Surrogate-model predictions for possibly hypothetical materials:

Task: estimate the ML-r²SCAN result for the (101) tetragonal MgThN2 surface (space group I41/amd) (from the bulk band edges).
Answer: ionization energy 3.32 eV

Task: estimate the ML-r²SCAN+rVV10 result for Pd(111)/IrO2(101) (remark: this method failed a lab check).
Answer: work of separation 2.38 J/m²

Q: What does ML-HSE06 give for the (100) cubic Rb2KRhH6 surface (space group Fm-3m) (from the bulk band edges)?
A: The ionization energy is 4.74 eV.

Task: estimate the ML-r²SCAN result for the (10-1) surface of CaMoO4 (space group C2/m) (from the bulk band edges).
Answer: ionization energy 7.45 eV